Surrogate-model predictions

Crystal	Case	Method	Binding energy (positive if they attract) (Si_Ge(0) + W_Ge(0) → Si_Ge–W_Ge(0)) [eV]
rutile GeO₂	pair made of W incorporated on the Ge sublattice and Si incorporated on the Ge sublattice	ML-estimated DFT-HSE06	0.05